Task: estimate the ML-r2SCAN+rVV10 with HSE06 band edges result for ML BiOBr contacted by VSe2 (remark: this method failed a lab check).
Answer: n-type SBH 0.34 eV

Q: What does ML-HSE06 hybrid DFT give for KNpI6 (C2/m)?
A: The estimated Eg is 0.78 eV.

Q: What does ML-r2SCAN meta-GGA give for one lanthanum and one protactinium atom with their lattice sites swapped in rhombohedral PaLaO4 (#166) (charge: 0)?
A: The defect formation energy E_form of a closely spaced antisite pair is 1.71 eV.

Task: estimate the ML-r2SCAN meta-GGA result for orthorhombic AlGa2Sc8 (#71).
Answer: ωp 1.88 eV

Q: What does ML-r2SCAN meta-GGA give for TiFe6P4 (P-6m2)?
A: The ωp is 1.19 eV.

Task: estimate the ML-r2SCAN with HSE06's shift result for non-crystalline Si14.5Zr8.2Al7.1La5.7O64.5 (remark: a learned potential made the glass; this method failed a lab check).
Answer: estimated band gap energy by the Tauc method 5.84 eV

Task: estimate the ML-r2SCAN+rVV10 result for non-crystalline tantalum-zirconium-boron-carbon (10 at.% Ta, 10 at.% Zr, 12 at.% B and 68 at.% C, ρ = 3.075 g/cm³) (remark: a learned potential made the glass).
Answer: tensile modulus 466 GPa

Q: What does an ML model of the study of adsorption in HSE06 (starting from r2SCAN's structures) give for a (111)-oriented surface of orthorhombic InSr2Ge (#38)?
A: The E_ads(Cl) from HSE06 is -2.45 eV.